Surrogate-model predictions

At the ML-estimated HSE06 level, Sb on interstitial sites in the +1 charge state in SnO2 (rutile) shows a migration energy of 0.81 eV.
According to surrogate HSE06, the Ge_Zr-Si_Zr pair in baddeleyite (ZrO2) has a binding energy evaluated at the conduction band's bottom of -0.24 eV.
According to estimated HSE06, a complex of an extra Mn atom between lattice sites and Y on the Zr sublattice at nearest-neighbour separation in Hf0.5Zr0.5O2 in hafnia's polar orthorhombic form, with Hf and Zr in alternate (001) planes (remark: shallow levels aren't counted) has a transition level below conduction band (-2/-3) of 0.06 eV.
According to surrogate r2SCAN, Ca substituting Ga and migrating via a Ga vacancy in charge state -4 in zinc-blende GaP has a migration barrier of 2.25 eV.